Surrogate-model predictions

compound	method	remark	work of separation [J/m²]
trigonal TiSe₂(0001) grown on orthorhombic CaCl₂(010)	ML-r²SCAN+rVV10	this method failed a lab check: work of separation	0.18
cubic BeS(100) grown on cubic C(100)	ML-r²SCAN+rVV10	-	1.8